Estimates for ideal, clean interfaces

When a film of hexagonal Hf2S (0001) on cubic ZnSe (100) is calculated with ML-r2SCAN+rVV10 (remark: this method failed a lab check: work of separation), the work of separation is 2.42 J/m².

When Ca (111)/Al-terminated Ta2AlC (0001) is calculated with ML-r2SCAN+rVV10 (remark: this method has passed no lab check, and failed one on pairs that react), the work of separation is 1.89 J/m².

We ran ML-r2SCAN+rVV10 on a film of cubic TlCl (110) on orthorhombic AlGaN2 (100) [wurtzite (11-20)] and found that its work of separation is 0.62 J/m².

When a film of rhombohedral MgTiO3 (10-14) on cubic ZrO2 (110) is calculated with ML-r2SCAN+rVV10, the work of separation is 1.8 J/m².

When a film of hexagonal Zn (0001) on cubic Pt (111) is calculated with ML-r2SCAN+rVV10, the work of separation is 3.41 J/m².

When a film of orthorhombic ScGe (001) on tetragonal Ba2TiSi2O8 (110) is calculated with ML-r2SCAN+rVV10 (remark: this method failed a lab check: work of separation), the work of separation is 1.58 J/m².

We ran ML-r2SCAN+rVV10 on a film of tetragonal Ni2B (211) on tetragonal CuGaSe2 (110) (remark: this method failed a lab check: work of separation) and found that its work of separation is 1.74 J/m².

We ran ML-r2SCAN+rVV10 on a film of orthorhombic MoGe2 (001) on cubic Mo (110) and found that its work of separation is 4.14 J/m².

When a film of cubic Ir (100) on cubic CaO (100) is calculated with ML-r2SCAN+rVV10 (remark: this method failed a lab check: work of separation), the work of separation is 1.19 J/m².

When a film of tetragonal Gd2BiO2 (001) on orthorhombic HfGe2 (021) is calculated with ML-r2SCAN+rVV10, the work of separation is 2.25 J/m².

When Fm-3m Ag(100) on Pnma MgB4(100) is calculated with ML-r2SCAN+rVV10 (remark: this method failed a lab check: work of separation), the work of separation is 1.28 J/m².

When a film of cubic TbMg (110) on cubic SiGe (110) is calculated with ML-r2SCAN+rVV10 (remark: this method failed a lab check: work of separation), the work of separation is 2.59 J/m².

We ran ML-r2SCAN+rVV10 on a film of rhombohedral HgIn (10-14) on tetragonal ThSiO4 (100) (remark: this method failed a lab check: work of separation) and found that its work of separation is 0.8 J/m².

We ran ML-r2SCAN+rVV10 on a film of orthorhombic TaB (010) on cubic Co2MnSn (100) and found that its work of separation is 5.32 J/m².

When a film of hexagonal Ti2GaN (10-10) on cubic LaN (100) is calculated with ML-r2SCAN+rVV10 (remark: this method failed a lab check: work of separation), the work of separation is 1.1 J/m².

When Cmcm HfSi2(021) on P63/mmc Tl(10-10) is calculated with ML-r2SCAN+rVV10, the work of separation is 1.11 J/m².

We ran ML-r2SCAN+rVV10 on Ga (010)/YPO4 (100) (remark: this method failed a lab check: a work of adhesion's change between two substrates) and found that its work of separation is 0.42 J/m².

We ran ML-r2SCAN+rVV10 on Pm-3m TiIr3(100) on Pm-3m TmMg(110) and found that its work of separation is 4.48 J/m².

When a film of cubic TiC (100) on cubic LaSe (100) is calculated with ML-r2SCAN+rVV10, the work of separation is 1.48 J/m².

When P-3m1 Sc2C(0001) on Pm-3m Ti3AlC(100) is calculated with ML-r2SCAN+rVV10, the work of separation is 3 J/m².

We ran ML-r2SCAN+rVV10 on P21/m Nb2Se3(10-1) on Im-3m Li(100) and found that its work of separation is 1.6 J/m².

When a film of cubic PbSe (100) on tetragonal Sr4As2O (001) is calculated with ML-r2SCAN+rVV10, the work of separation is 0.79 J/m².

When Mo(110) on VC(001) (rock salt structure) is calculated with ML-r2SCAN+rVV10 (remark: this method has passed no lab check, and failed one on pairs that react), the work of separation is 4.14 J/m².

We ran ML-r2SCAN+rVV10 on P42/mnm V8N(100) on Im-3m Ta(100) and found that its work of separation is 4.62 J/m².